Output of a DFT surrogate for real and hypothetical materials (not first-principles results)

## CdV2O6 in P-31m
ML-r2SCAN+U results
hole mass: 1.58 m_e